Surrogate-model predictions for materials that may not exist (not first-principles results):

ML-r2SCAN with HSE06 band edges predicts that a germanium interstitial in gadolinium pyrogermanate [C2/m, No. 12] (in the growth that favours it most) (remark: further charges may be stable) has a formation energy with the Fermi level at midgap of 2.36 eV.